{"compound": "In0.75Ga0.25P/GaSb on InAs0.8125Sb0.1875(001)", "method": "ML-HSE06 with spin–orbit coupling", "remark": "this method failed a lab check", "Ev(In0.75Ga0.25P) - Ev(GaSb) [eV]": -0.65}
{"compound": "Ge0.9375Si0.0625/Ge0.65625Si0.34375 heterojunction (substrate: Si(001))", "method": "ML-HSE06 with spin–orbit coupling", "remark": "this method failed a lab check", "Ev(Si0.0625Ge0.9375) - Ev(Si0.34375Ge0.65625) [eV]": 0.30}
{"compound": "Zn0.5625Mg0.4375S0.8125Se0.1875/In0.875Ga0.125As0.125P0.875 on InP(001)", "method": "ML-HSE06 with spin–orbit coupling", "remark": "this method failed a lab check", "Ev(Zn0.5625Mg0.4375S0.8125Se0.1875) - Ev(In0.875Ga0.125As0.125P0.875) [eV]": -1.03}
{"compound": "GaSb/In0.5625Al0.4375As0.1875Sb0.8125 heterojunction (substrate: In0.0625Al0.9375Sb(001))", "method": "ML-HSE06 with spin–orbit coupling", "remark": "this method failed a lab check", "Ev(GaSb) - Ev(In0.5625Al0.4375As0.1875Sb0.8125) [eV]": 0.25}
{"compound": "In0.9375Ga0.0625As/In0.375Al0.625As0.4375Sb0.5625 on InP(001)", "method": "ML-HSE06 with spin–orbit coupling", "remark": "this method failed a lab check", "Ev(In0.9375Ga0.0625As) - Ev(In0.375Al0.625As0.4375Sb0.5625) [eV]": -0.23}
{"compound": "In0.5625Al0.4375As0.25P0.75/Al0.125Ga0.875As on InP(001)", "method": "ML-HSE06 with spin–orbit coupling", "remark": "this method failed a lab check", "Ev(In0.5625Al0.4375As0.25P0.75) - Ev(Al0.125Ga0.875As) [eV]": -0.55}
{"compound": "MgS0.6875Se0.1875Te0.125/Al0.4375In0.5625As heterojunction (substrate: GaAs0.5Sb0.5(110))", "method": "ML-HSE06 with spin–orbit coupling", "remark": "this method failed a lab check", "Ev(MgS0.6875Se0.1875Te0.125) - Ev(In0.5625Al0.4375As) [eV]": -1.39}
{"compound": "GaP/ZnTe0.1875Se0.8125 heterojunction (substrate: AlAs0.875P0.125(001))", "method": "ML-HSE06 with spin–orbit coupling", "remark": "this method failed a lab check", "Ev(GaP) - Ev(ZnSe0.8125Te0.1875) [eV]": 0.20}
{"compound": "Al0.8125Ga0.1875P0.8125Sb0.1875/In0.0625Al0.9375As0.75P0.25 heterojunction (substrate: GaSb(110))", "method": "ML-HSE06 with spin–orbit coupling", "remark": "this method failed a lab check", "Ev(Al0.8125Ga0.1875P0.8125Sb0.1875) - Ev(In0.0625Al0.9375As0.75P0.25) [eV]": 0.19}
{"compound": "In0.625Al0.375As0.25P0.75/Ga0.1875Al0.8125P heterojunction (substrate: InAs0.25P0.75(001))", "method": "ML-HSE06 with spin–orbit coupling", "remark": "this method failed a lab check", "Ev(In0.625Al0.375As0.25P0.75) - Ev(Al0.8125Ga0.1875P) [eV]": 0.03}
{"compound": "Si0.59375Ge0.40625/Si0.25Ge0.75 on In0.35Ga0.65As(110)", "method": "ML-HSE06 with spin–orbit coupling", "remark": "this method failed a lab check", "Ev(Si0.59375Ge0.40625) - Ev(Si0.25Ge0.75) [eV]": -0.19}
{"compound": "In0.875Ga0.125As0.625P0.375/Al0.5In0.5As heterojunction (substrate: InP(001))", "method": "ML-HSE06 with spin–orbit coupling", "remark": "this method failed a lab check", "Ev(In0.875Ga0.125As0.625P0.375) - Ev(In0.5Al0.5As) [eV]": 0.18}
{"compound": "Si0.9375Sn0.0625/AlAs0.6875P0.3125 on Si0.625Ge0.375(110)", "method": "ML-HSE06 with spin–orbit coupling", "remark": "this method failed a lab check", "Ev(Si0.9375Sn0.0625) - Ev(AlAs0.6875P0.3125) [eV]": 0.55}
{"compound": "Ga0.75In0.25As/Ga0.625In0.375P heterojunction (substrate: GaAs(001))", "method": "ML-HSE06 with spin–orbit coupling", "remark": "this method failed a lab check", "Ev(In0.25Ga0.75As) - Ev(In0.375Ga0.625P) [eV]": 0.54}
{"compound": "InAs0.6875P0.3125/GaP0.6875Sb0.3125 on GaAs(001)", "method": "ML-HSE06 with spin–orbit coupling", "remark": "this method failed a lab check", "Ev(InAs0.6875P0.3125) - Ev(GaP0.6875Sb0.3125) [eV]": 0.02}
{"compound": "AlSb0.3125As0.6875/In0.9375Al0.0625As0.875Sb0.125 heterojunction (substrate: GaSb(001))", "method": "ML-HSE06 with spin–orbit coupling", "remark": "this method failed a lab check", "Ev(AlAs0.6875Sb0.3125) - Ev(In0.9375Al0.0625As0.875Sb0.125) [eV]": -0.08}